Estimates from a network trained on simulations for possibly hypothetical materials (not simulated directly):

[ML-r2SCAN+rVV10] GePb3Te4 (space group I-43d), pair of Pb_Ge and Ge_Pb antisite defects, charge: 0: formation energy of a close antisite pair = 0.01 eV
[ML-r2SCAN+rVV10] VRuS4 homobilayer (remark: this method failed a lab check): work of separation W_sep = 0.378 J m⁻²
[ML-PBEsol+U] double perovskite IrLa2MgO6 (remark: without LO-TO splitting): highest optical phonon frequency at Γ = 677 cm⁻¹
[an ML model of a learned potential] a-Si0.96Al0.04O1.54N0.29: mass density (ρ) = 2.38 g cm⁻³
[ML-r2SCAN+rVV10] Cs2HgSe (space group Fm-3m): predicted energy gap = 2.16 eV
[ML-r2SCAN+rVV10] F6SbTe2 (space group P-1): electron effective mass = 2.46 m0
[ML-r2SCAN] Al2InNi5 (space group I4/mmm): enthalpy of formation = -0.36 eV per atom
[ML-r2SCAN+rVV10 with HSE06 band edges] Sc(0001) on Si2N2O(010) (sinoite structure): electron injection barrier = 3.13 eV
[an ML model of the study of a defect (r2SCAN+rVV10, against HSE06's band edges, with one trapped carrier's self-interaction removed)] Ag2CdS2Se2Sn (space group C2), gold interstitial (remark: further charges may be stable): ΔH_f of the defect at E_F = E_VBM + E_g/2 in its most favorable growth limit = 1.05 eV
[ML-r2SCAN+rVV10] Pt(111) on Bi2O3(−101) (bismite structure) (remark: this method failed a lab check): W_sep = 1.10 J m⁻²
[ML-r2SCAN] H2KO2Rb (space group I4/m): electron effective mass = 0.45 m0
[ML-r2SCAN] a-Si0.56La0.44O1.02N0.5 (remark: a learned potential made the glass): predicted bandgap energy with band tails included = 3.23 eV
[ML-DD-RSH-CAM] La2O3 (space group Ia-3), oxygen-site fluorine (remark: further charges may be stable): (0/-) level relative to the valence band maximum = 6.01 eV
[ML-r2SCAN] GeScTa (space group P4/nmm), (102) slab: CO adsorption energy (r2SCAN) = -2.90 eV
[ML-r2SCAN] LaRu2Se3Sr2 (space group P-3m1), (10-12) slab: E_surf = 0.53 J m⁻²
[ML-r2SCAN] BaNi3P7 (space group R3m): enthalpy of formation = -0.48 eV per atom